Estimates, from a fitted model

Columns: ML-estimated modulus of rigidity [GPa]; ML-estimated polycrystalline Young's modulus [GPa]
La10Dy9Co3Rh14 is 22.0 62
MgYSi0.49Sn0.5Bi0.01 is 47.0 114
FeY2O4 is 55 146
IrF4 is 16.1 42.6
Cu8Sn2Pt3 is 51 145
Sr2CuBr2F4 is 19.8 52
AlMoP is 105 260
Ta0.94Nb0.06C0.964 is 221 512
P2PdO4 is 16.5 42.0
Nd2ZnAl2O7 is 93 234
N4O is 3.05 7.8
B0.8C1.2Rh3Y2 is 64 171
SrBaSiO4 is 44.9 110
Zr0.2Ti2.8SiC2 is 140 333
ReNbW is 128 337
MgZrSb2O2 is 39.2 98